Approximate values from a learned model for known or invented materials

When the Ag(Hg) alloy at 850 K is calculated with ML-r2SCAN, the ΔG_seg (bulk → GB) is -0.1 eV.

When Mg2Sc2Se5 (C2/m) is calculated with ML-r2SCAN+rVV10 (remark: without LO-TO splitting), the ω_max(Γ) is 310 cm-1.

When amorphous Si-La-O-N (cation ratio Si:La = 70:30, N/(N+O) = 0.16) is calculated with ML-r2SCAN (remark: a learned potential made the glass), the ΔE_form is -2.8 eV per atom.

We ran ML-HSE06 on Cs9NbNi3MoO13 (C2/c) and found that its ε∞ is 3.3.

We ran ML-r2SCAN on a neutral missing tellurium atom in tetragonal NiPd3Te8 (P4_2/mmc) (at the Te-rich extreme) and found that its formation energy is 1.1 eV.

We ran ML-r2SCAN+rVV10 with HSE06 band edges on the ruthenium(0001)/single-layer phosphorene contact (remark: this method failed a lab check) and found that its Schottky barrier Φn is 0.5 eV.

When AlAs0.125P0.875/AlAs0.25P0.75 on GaAs(001) is calculated with ML-HSE06+SOC (remark: this method failed a lab check), the conduction band lineup (AlAs0.25P0.75 measured from AlAs0.125P0.875) is 0.0 eV.

When N on S's site in Pb2SiS4 (P21/c) is calculated with ML-r2SCAN+rVV10 with HSE06 band edges (remark: further charges may be stable), the E(0/1-) - E_VBM is 0.6 eV.

When cubic C7Ti6Y2 (Fm-3m) is calculated with ML-r2SCAN, the formation energy from the elements is -0.7 eV per atom.

When gallium vacancy diffusion in monoclinic GaLaO6Y2 (Cc) (ion charge: -1, path: the easiest) is calculated with ML-r2SCAN on a learned potential's paths, the migration energy is 1.9 eV.

When the antimony(0001)/single-layer platinum ditelluride contact is calculated with ML-r2SCAN+rVV10, the rigid work of separation is 0.3 J/m2.

When amorphous HfAlOx (Hf:Al = 67:33) is calculated with ML-r2SCAN+rVV10 (remark: a learned potential made the glass), the Young's modulus of elasticity is 155 GPa.

We ran ML-r2SCAN+rVV10, quasi-harmonic to first order on Zr2Ge (P63/mmc) and found that its αV/3 at 300 K (r2SCAN) is 8 ppm/°C.

We ran ML-r2SCAN with HSE06 band edges on Ge on Al's site in Al4GeO8 (C2/m) (in the growth that favours it most) (remark: further charges may be stable) and found that its formation energy for EF in the middle of the band gap is 0.0 eV.

When CdBe on amorphous ZrO2 is calculated with ML-r2SCAN (remark: a learned potential made the glass), the unrelaxed work of adhesion is 2.1 J/m2.

We ran ML-GW (G₀W₀@r2SCAN) on orthorhombic O4PtZn2 (Pbam) and found that its estimated band gap Eg is 2.8 eV.

We ran ML-r2SCAN on the dinickel germanide/SiGe(100) interface and found that its interface energy is 0.7 J/m2.

When orthorhombic AuCa2Ge3Ni10Sc (Pnma) is calculated with ML-r2SCAN, the intraband plasma frequency is 2.5 eV.

We ran ML-r2SCAN on CrGe3 (P21/m) and found that its formation energy from the elements is 0.1 eV per atom.

When the zinc aluminate (001)–silver(001) interface is calculated with ML-r2SCAN+rVV10 (remark: this method failed a lab check), the work of separation W_sep is 0.7 J/m2.

We ran ML-HSE06 on TlZr2S4 (P21/m) and found that its formation energy from the elements is -1.5 eV per atom.

We ran ML-HSE06 on rhombohedral ordered Na3Zn1.5Hg0.5F8 (R-3) and found that its estimated band gap Eg is 0.4 eV.

When orthorhombic Cs2MgS4Si (Pmn2_1) is calculated with ML-r2SCAN, the average linear thermal expansion coefficient at 300 K is 23 ppm/°C.

When the platinum ditelluride/O-terminated diamond(100) interface is calculated with ML-r2SCAN, the interface energy is -1.2 J/m2.

When a neutral missing gallium atom in orthorhombic Ag3Ga2Sr (Cmcm) (at the Ga-rich extreme) is calculated with ML-r2SCAN, the formation energy is 1.1 eV.

We ran ML-r2SCAN on rhombohedral Ag3Sc4Sn (R-3m) and found that its intraband plasma frequency is 3.3 eV.

We ran ML-r2SCAN+rVV10 with HSE06 band edges on monolayer BiOBr on Cu(100) (remark: this method failed a lab check) and found that its Schottky barrier Φn is -0.5 eV.

We ran ML-r2SCAN with HSE06 band edges on nitrogen replacing sulfur in monoclinic BSSeZn (Cc) (remark: further charges may be stable) and found that its E(0/1-) - E_VBM is 0.2 eV.

When C16H12Cl2O2S (P-1) is calculated with ML-r2SCAN+rVV10, the effective mass of electrons is 7 m0.

We ran ML-r2SCAN on a (11-1) slab of monoclinic P2O5 (phosphorus pentoxide) (C2) and found that its surface energy γ is 0.7 J/m2.

When orthorhombic GeSb3Te2 (105) (Immm) is calculated with ML-r2SCAN, the work function is 4.4 eV.

When a tetragonal zirconia(100)/rhombohedral yttrium oxyfluoride (0001) junction is calculated with ML-r2SCAN+rVV10 (remark: this method failed a lab check), the work of separation W_sep is 1.2 J/m2.